- Nb₅Ta₉C (Amm2, No. 38): ML-r²SCAN density of states at the Fermi level 1.0 per eV per atom
- copper tungstate (CuWO₄) (P1̄, No. 2), T = 300 K: ML-r²SCAN isochoric volumetric heat capacity 2.6 MJ/(m³ K)